Estimates, from a fitted model

ML-estimated Young's modulus [GPa]
GaSc2O is 170
Ti1.71Ni0.29 is 120
IrLaC is 120
CoCr2Ho2GeB8 is 340
GeMnCo0.19Ni0.81 is 160
Zr5Pt3N0.21C0.09 is 130
Fe6Si7Pt16 is 200
Ti0.65Ta0.11V0.24C0.92N0.08 (Fm-3m) is 460
MgAl2C1.84N0.16 is 220
orthorhombic Eu0.55Gd2.45NbS7 (C222_1) is 90
hexagonal RuTa3Zr2 (P6_3/mmc) is 160
MoHfC2 is 440
MoTc2B4 is 450
Mo5P3 is 310
S3Au2 is 37
Cr2SrSm2O7 is 230